{"formula": "Y2NbAl2Co2F23", "sg": "R3", "xc": "ML-r2SCAN+U", "formation energy [eV/atom]": -3.44}
{"formula": "FeBa3N3", "sg": "P6_3/m", "xc": "ML-r2SCAN meta-GGA", "plasma frequency [eV]": 0.86}
{"formula": "Sn4Ir3O14", "sg": "Cmmm", "xc": "ML-r2SCAN meta-GGA", "bulk modulus [GPa]": 234}
{"formula": "Sc6GeS5", "sg": "C2/m", "xc": "ML-r2SCAN meta-GGA", "phonon-limited resistivity at 300 K [μΩ cm]": 25.1}
{"formula": "Ti3Ga/silicon(111) Schottky contact, with Mg segregated at the interface", "xc": "ML-r2SCAN with HSE06 band edges", "remark": "this method failed a lab check", "electron barrier [eV]": 0.30}
{"formula": "Ca4MgAgO12", "sg": "I-4", "xc": "ML-r2SCAN meta-GGA", "mean electron effective mass [m_e]": 7.4}
{"formula": "vanadium nitride (100) contact to single-layer tin selenide", "xc": "ML-r2SCAN+rVV10 with HSE06 band edges", "remark": "this method failed a lab check", "electron barrier [eV]": 0.40}
{"formula": "ruthenium/AlGaSb2(001) Schottky contact", "xc": "ML-r2SCAN meta-GGA", "interface energy [J/m²]": 0.90}